Estimates, from a fitted model

# ML-estimated low-frequency dielectric constant; ML-estimated bulk modulus [gigapascals]; ML-estimated band gap energy [eV]
orthorhombic Ca1 O5 Zr2 (No. 63) = 18, 150, 5.21
As2 Pb3 Se4 Te2 = 140, 40, 0.46
Ba2 Lu1 O6 Sb1 = 19, 150, 4.32
Al1 K1 O1 S1 = 8, 46, 4.76
Co1 Ga1 Te3 = 17, 39, 0.53
Co3 O14 P2 Ru1 Te1 = 9, 80, 2.04
La1 Mg3 Nb3 O12 = 26, 140, 4.10
Pb$_{0.4}$Ge$_{0.6}$Se = 32, 39, 0.81
Bi3 Ca4 O10 Tm1 = 21, 66, 3.38
As2 O11 S3 = 8, 17, 5.25
Bi6 Ho2 Mg3 Mn3 O21 = 39, 120, 1.92
Ca$_{0.15}$Sr$_{0.85}$MnO$_3$ = 48, 140, 2.13
cubic Ba$_{0.16}$Sr$_{1.84}$NbInLa$_{0.036}$O$_{6.05}$ (No. 225) = 29, 150, 3.62
Ca$_3$Bi$_{1.8}$B$_{0.2}$Te$_6$ = 40, 35, 0.68
Fe1 O7 Si2 Sr2 = 9, 100, 3.68
Fe$_{1.955}$As$_{0.0216}$P$_{0.0054}$O$_3$ = 22, 210, 2.22
Br6 C6 = 4.1, 12, 3.58
Cu1 O7 Si2 Sr2 = 7.9, 100, 3.25
Cu1 Ge2 O5 = 9, 110, 3.31
F2 O1 Ru1 = 16, 60, 1.19
Bi1 Nd1 O5 S4 = 18, 51, 2.61
Dy1 Fe1 Te3 = 22, 46, 0.16
tetragonal Ag1 Mo1 O8 Ru1 W1 (No. 88) = 15, 120, 1.58
Cl10 K6 O5 W2 Zn3 = 7.0, 25, 2.90
orthorhombic Br1 O1 Y1 (No. 59) = 11, 39, 5.86
Dy1 Nb3 O12 Sr3 = 35, 130, 4.19
Sr6Si7Pb3O23 = 14, 90, 4.57
Ga$_{0.76}$B$_{0.24}$N = 10, 220, 3.96
Ca2PrSbO6 = 18, 140, 3.99
Al1 B3 Ca4 O10 = 9, 100, 6.69
tetragonal Ge2 S7 Sr2 Zn1 (No. 113) = 9, 47, 3.29
ErMn2VO6 = 14, 120, 1.91